Machine-learning estimates, not calculations

K-terminated KMgF3(001) (cubic perovskite structure) covered by Ru(0001)
functional: estimated r2SCAN+rVV10
remark: this method failed a lab check: a work of adhesion's change between two substrates
ideal work of separation: 0.4 J/m2

2H delafossite AgAlO2(10-10) covered by cubic NiAl(110)
functional: estimated r2SCAN+rVV10
remark: this method failed a lab check: work of separation
ideal work of separation: 1.7 J/m2

Im-3m Ra(100) on P-6m2 TaN(10-10)
functional: estimated r2SCAN+rVV10
ideal work of separation: 1.4 J/m2

A15 Nb3Te(110) covered by tetragonal TaAs(103)
functional: estimated r2SCAN+rVV10
ideal work of separation: 3.5 J/m2

cubic PbTiO3(110) covered by tetragonal TiGa3(001)
functional: estimated r2SCAN+rVV10
remark: this method failed a lab check: work of separation
ideal work of separation: 2.1 J/m2

cubic SiC2N4(110) covered by FeSi-type PdGa(110)
functional: estimated r2SCAN+rVV10
remark: this method failed a lab check: work of separation
ideal work of separation: 0.4 J/m2

orthorhombic Sb2Se3(101) covered by NaCl-type TbAs(100)
functional: estimated r2SCAN+rVV10
remark: this method failed a lab check: work of separation
ideal work of separation: 0.5 J/m2

tetragonal Ga2Te5(100) covered by hexagonal LaCu2(10-11)
functional: estimated r2SCAN+rVV10
remark: this method failed a lab check: work of separation
ideal work of separation: 1.7 J/m2

MgWO4(010) (wolframite structure) covered by Ce(111)
functional: estimated r2SCAN+rVV10
remark: this method failed a lab check: a work of adhesion's change between two substrates
ideal work of separation: 1.7 J/m2

palmierite-type Sr3V2O8(0001) covered by α-Al(110)
functional: estimated r2SCAN+rVV10
remark: this method failed a lab check: work of separation
ideal work of separation: 0.7 J/m2

monoclinic Cu2SnS3(010) covered by cubic RuAl(100)
functional: estimated r2SCAN+rVV10
remark: this method failed a lab check: work of separation
ideal work of separation: 3.7 J/m2

cubic Na2Se(110) covered by FeSi-type PdGa(110)
functional: estimated r2SCAN+rVV10
remark: this method failed a lab check: work of separation
ideal work of separation: 1 J/m2

orthorhombic IrSi(011) covered by tetragonal SrGa4(103)
functional: estimated r2SCAN+rVV10
ideal work of separation: 2.3 J/m2

spinel ZnCr2O4(110) covered by rhombohedral KErTe2(10-11)
functional: estimated r2SCAN+rVV10
ideal work of separation: 1 J/m2

Cmcm ZrSi(010) on P63/mmc Re(0001)
functional: estimated r2SCAN+rVV10
ideal work of separation: 4.5 J/m2

P21/c Co2Al9(001) on P63/mmc Lu(0001)
functional: estimated r2SCAN+rVV10
ideal work of separation: 3.2 J/m2

cubic Na2S(111) covered by cubic GaP(111)B
functional: estimated r2SCAN+rVV10
ideal work of separation: 0.9 J/m2

Cu2O(111) (cuprite structure) covered by W(110)
functional: estimated r2SCAN+rVV10
remark: this method failed a lab check: a work of adhesion's change between two substrates
ideal work of separation: 3.2 J/m2

chalcopyrite CuBS2(103) covered by cubic TaN(100)
functional: estimated r2SCAN+rVV10
remark: this method failed a lab check: work of separation
ideal work of separation: 1.1 J/m2

monoclinic Nb2Se3(10-1) covered by cubic Fe3O4(110)
functional: estimated r2SCAN+rVV10
ideal work of separation: 0.8 J/m2

hexagonal ZrB2(10-11) covered by hexagonal Mg(0001)
functional: estimated r2SCAN+rVV10
ideal work of separation: 2.1 J/m2

Pnma LaYO3(001) on R-3m CuAlO2(01-12)
functional: estimated r2SCAN+rVV10
ideal work of separation: 1.7 J/m2

hexagonal Ru(10-11) covered by hexagonal ZrNi3(0001)
functional: estimated r2SCAN+rVV10
ideal work of separation: 4.7 J/m2

trigonal SrSb2O6(10-12) covered by monoclinic Mg3P2O8(011)
functional: estimated r2SCAN+rVV10
ideal work of separation: 0.9 J/m2

Fm-3m InTe(100) on P6/mmm TaB2(0001)
functional: estimated r2SCAN+rVV10
ideal work of separation: 2.4 J/m2

trigonal PtSe2(0001) covered by hexagonal NiAs(10-10)
functional: estimated r2SCAN+rVV10
ideal work of separation: 0.4 J/m2

B2 PrHg(110) covered by cubic Laves phase ZrW2(110)
functional: estimated r2SCAN+rVV10
ideal work of separation: 3.1 J/m2

MoN(10−10) (δ-MoN structure) covered by Hf(0001)
functional: estimated r2SCAN+rVV10
remark: this method has passed no lab check, and failed one on pairs that react
ideal work of separation: 4.3 J/m2

WO3(010) (monoclinic tungsten trioxide structure) covered by Ba(110)
functional: estimated r2SCAN+rVV10
remark: this method failed a lab check: a work of adhesion's change between two substrates
ideal work of separation: 2.7 J/m2

cubic PbTe(100) covered by rhombohedral CdCN2(01-12)
functional: estimated r2SCAN+rVV10
ideal work of separation: 0.4 J/m2

Fm-3m Au(100) on Im-3m Na(111)
functional: estimated r2SCAN+rVV10
ideal work of separation: 1.8 J/m2

rhombohedral Sb(01-15) covered by body-centered cubic Mo(110)
functional: estimated r2SCAN+rVV10
ideal work of separation: 2.5 J/m2